Estimates for ideal, clean interfaces

Q: What does ML-r2SCAN+rVV10 give for a film of tantalum hemicarbide (011̄1) on PrCd(110)?
A: The interface separation energy is 2.47 J m-2.

Q: What does ML-r2SCAN+rVV10 give for a film of tantalum hemicarbide (0001) on chrome carbide (001)?
A: The interface separation energy is 5.35 J m-2.

Q: What does ML-r2SCAN+rVV10 give for a film of SrGa₄(112) on barium fluoride (110) (remark: this method failed a lab check: work of separation)?
A: The interface separation energy is 0.62 J m-2.

Q: What does ML-r2SCAN+rVV10 give for a film of titanium(101̄1) on ScPt₃(111)?
A: The interface separation energy is 4.88 J m-2.